Surrogate-model predictions

I41md TaP(101) on P63/mmc TiSe(10-10); ML-r2SCAN+rVV10; ideal work of separation 1.77 J/m2
hexagonal Ti(10-10) with a C15 MgCu$_{2}$(100) overlayer; ML-r2SCAN+rVV10; ideal work of separation 3.38 J/m2
cubic Ba$_{2}$MgWO$_{6}$(111) with a trigonal Ni$_{2}$In$_{3}$(0001) overlayer; ML-r2SCAN+rVV10 (remark: this method failed a lab check: work of separation); ideal work of separation 0.97 J/m2
γ′-Cu$_{3}$Al(100) with a trigonal HfTe$_{2}$(0001) overlayer; ML-r2SCAN+rVV10; ideal work of separation 0.77 J/m2
P63/mmc La(0001) on R-3m CdCl2(0001); ML-r2SCAN+rVV10 (remark: this method failed a lab check: work of separation); ideal work of separation 0.85 J/m2
rhombohedral Bi$_{4}$Te$_{3}$(01-15) with a fcc Co(111) overlayer; ML-r2SCAN+rVV10 (remark: this method failed a lab check: work of separation); ideal work of separation 1.75 J/m2
cubic BaF$_{2}$(111) with an orthorhombic ScGe$_{2}$(021) overlayer; ML-r2SCAN+rVV10 (remark: this method failed a lab check: work of separation); ideal work of separation 0.52 J/m2
tetragonal InGaP$_{2}$(001) [zincblende (100)] with an α-Pt$_{2}$Si(112) overlayer; ML-r2SCAN+rVV10 (remark: this method failed a lab check: work of separation); ideal work of separation 1.71 J/m2